Estimates for ideal, clean interfaces

NbPd₃(101) grown on MnIr(110) by ML-r2SCAN+rVV10 => work of separation 4.4 J/m²
ZnGa₂O₄(110) grown on SrY₂O₄(001) by ML-r2SCAN+rVV10 => work of separation 1.3 J/m²
SrNbO₃(100) grown on CaNb₂O₆(100) by ML-r2SCAN+rVV10 (remark: this method failed a lab check: work of separation) => work of separation 1.8 J/m²
P63/mcm Zr5Si3(10-10) on I4/mcm Mo5Si3(110) by ML-r2SCAN+rVV10 => work of separation 4 J/m²
Ag(100) grown on Ti(101̄0) by ML-r2SCAN+rVV10 => work of separation 3 J/m²
Pd(111) on top of Ta₂C(011̄1) by ML-r2SCAN+rVV10 (remark: this method has passed no lab check, and failed one on pairs that react) => work of separation 4.3 J/m²
ZrSiSe(001) grown on Nd(0001) by ML-r2SCAN+rVV10 => work of separation 1.6 J/m²
Fd-3m Si(110) on R-3m RbErS2(0001) by ML-r2SCAN+rVV10 => work of separation 0.3 J/m²
Imma BaAg2(121) on Fm-3m CsH(110) by ML-r2SCAN+rVV10 (remark: this method failed a lab check: work of separation) => work of separation 0.6 J/m²
IrO₂(100) grown on MgB₄(101) by ML-r2SCAN+rVV10 (remark: this method failed a lab check: work of separation) => work of separation 3.1 J/m²
Ti₂AlN(0001) grown on Sb₂Te(0001) by ML-r2SCAN+rVV10 => work of separation 2.2 J/m²
CaWO₄(001) grown on rhombohedral LaAlO₃(011̄2) by ML-r2SCAN+rVV10 => work of separation 1.4 J/m²
Ti₂O(0001) grown on Si(110) by ML-r2SCAN+rVV10 (remark: this method failed a lab check: work of separation) => work of separation 4 J/m²
TiAl(101) on CaF2(110) (fluorite structure) by ML-r2SCAN+rVV10 (remark: this method failed a lab check: a work of adhesion's change between two substrates) => work of separation 0.6 J/m²
ZrNi₃(101̄0) grown on SnS(100) by ML-r2SCAN+rVV10 (remark: this method failed a lab check: work of separation) => work of separation 2 J/m²
YSi(111) grown on InSb(110) by ML-r2SCAN+rVV10 (remark: this method failed a lab check: work of separation) => work of separation 1.1 J/m²